formula & symmetry & case & method & remark & result \\
\hline
RbTlSiO4 & Pnma & (001) surface & ML-DFT (r2SCAN) & - & E_vac − E_VBM 5.4 eV \\
ZnHfF₆ & C2/m & - & ML-hybrid DFT (HSE06) & - & predicted energy gap 8.2 eV \\
ZrO₂(101) (tetragonal zirconia type)/Al(111) interface & - & - & ML-r2SCAN+rVV10 with HSE06 band edges & - & n-type barrier height 1.2 eV \\
Sc8Ag2In & C2/m & - & ML-DFT (r2SCAN) & - & compression modulus 67 GPa \\
Mg₀.₈Si₀.₂O₁.₂ on ML MoS₂ & - & - & ML-r2SCAN with hybrid band edges & a learned potential made the glass; this method failed a lab check & conduction band offset ΔE_c (positive if lower in the semiconductor) 3.2 eV \\
GeOs₂O₆(310) surface & Pbcn & - & ML-DFT (r2SCAN) & - & E_vac − E_VBM 5.8 eV \\
GaSb/AlP₀.₆₂₅Sb₀.₃₇₅ heterojunction, strained to In₀.₁₂₅Al₀.₈₇₅Sb (001) & - & - & ML-HSE06 + SOC & this method failed a lab check & conduction band offset ΔE_c (positive if lower in the first layer) -0.2 eV \\
Tm₂BeSi₁₈Ge₈Ir₃ & I4/mmm & - & ML-DFT (r2SCAN) & - & compression modulus 114 GPa \\
amorphous Hf₀.₆₁Lu₀.₃₉O₁.₈ & - & - & ML-DFT (r2SCAN) & a learned potential made the glass & static dielectric constant ε_0 17 \\
La2ZnCu3Ag2 & Cmcm & - & ML-DFT (r2SCAN) & - & ΔE_f -0.2 eV/atom \\
Sm₀.₆Ta₀.₄O₁.₆₃N₀.₁₈ on Ge & - & - & ML-r2SCAN with hybrid band edges & a learned potential made the glass; this method failed a lab check; 4f levels left out & conduction band offset ΔE_c (positive if lower in the semiconductor) 2.2 eV \\
MnNb3CrP9S24O9 & P-1 & - & ML-r2SCAN+U & - & modulus of rigidity 10 GPa \\
In₃SnGeSbAs₂(112̄0) surface & R3m & - & ML-DFT-PBEsol & - & surface energy 0.6 J m⁻² \\
Ge/Al₀.₀₆₂₅Ga₀.₉₃₇₅As heterojunction, strained to InP (001) & - & - & ML-HSE06 + SOC & this method failed a lab check & valence band offset ΔE_v (positive if lower in the second layer) 0.5 eV \\
amorphous Si19Ge20Te29Se32 & - & - & ML-r2SCAN+rVV10 & a learned potential made the glass & formation energy per atom (E_form) -0.1 eV/atom \\
Nb₃CuC₂S₂ & P3m1 & - & ML-DFT (r2SCAN) & - & modulus of rigidity 91 GPa \\